Task: estimate the ML-HSE06 result for triclinic Ti<sub>2</sub>P<sub>2</sub>O<sub>7</sub> (P1).
Answer: electronic part of the relative permittivity (ε<sub>el</sub>) 3.42

Q: What does ML-r²SCAN give for monoclinic CuMg<sub>2</sub>InSe<sub>4</sub> (Cm)?
A: The electronic part of the relative permittivity (ε<sub>el</sub>) is 7.00.

Q: What does ML-r²SCAN give for cubic KClO<sub>4</sub> (perchlorate of potash) (F-43m)?
A: The ε<sub>elec</sub> from r2SCAN is 2.01.

Q: What does ML-r2SCAN and r2SCAN+rVV10 give for ThOsH6 (R-3m)?
A: The electronic part of the relative permittivity (ε<sub>el</sub>) is 7.69.

Q: What does ML-r²SCAN give for Ag2BeGeO4 (I-4)?
A: The electronic part of the relative permittivity (ε<sub>el</sub>) is 4.36.

Q: What does ML-r2SCAN and HSE06 give for orthorhombic Dy<sub>2</sub>ZnS<sub>4</sub> (Pnma)?
A: The electronic part of the relative permittivity (ε<sub>el</sub>) is 5.25.

Task: estimate the ML-HSE06 result for triclinic Ca<sub>12</sub>Mg<sub>3</sub>ZnCd<sub>4</sub>O<sub>20</sub> (P-1).
Answer: electronic part of the relative permittivity (ε<sub>el</sub>) 3.66

Task: estimate the ML-r2SCAN+U result for tetragonal MgSO<sub>4</sub> (anhydrous magnesium sulfate) (I-4).
Answer: electronic part of the relative permittivity (ε<sub>el</sub>) 1.97

Q: What does ML-r2SCAN+U and HSE06 give for BaCoF5 (C2/c)?
A: The electronic part of the relative permittivity (ε<sub>el</sub>) is 2.33.

Q: What does ML-r2SCAN and r2SCAN+rVV10 give for monoclinic K<sub>8</sub>Zn<sub>2</sub>Cd<sub>3</sub>As<sub>6</sub> (C2)?
A: The electronic part of the relative permittivity (ε<sub>el</sub>) is 7.29.

Task: estimate the ML-r²SCAN result for RbCu2VTe4 (C2).
Answer: ε<sub>elec</sub> from r2SCAN 9.2

Q: What does ML-r²SCAN give for monoclinic Ni<sub>4</sub>BeSi<sub>10</sub>O<sub>25</sub> (P2/c)?
A: The ε<sub>elec</sub> from r2SCAN is 2.69.

Task: estimate the ML-r²SCAN result for rhombohedral Zr<sub>4</sub>Cu<sub>8</sub>SnGe<sub>3</sub>O<sub>24</sub> (R-3).
Answer: ε<sub>elec</sub> from r2SCAN 5.41

Q: What does ML-r2SCAN+U and HSE06 give for orthorhombic NiPdF<sub>6</sub> (Pnma)?
A: The electronic part of the relative permittivity (ε<sub>el</sub>) is 3.21.

Task: estimate the ML-r²SCAN result for CdCaGa4O8 (Imm2).
Answer: electronic part of the relative permittivity (ε<sub>el</sub>) 3.48

Q: What does ML-r2SCANh give for monoclinic Na<sub>2</sub>Cu<sub>2</sub>ThTe<sub>4</sub> (C2/c)?
A: The electronic part of the relative permittivity (ε<sub>el</sub>) is 7.44.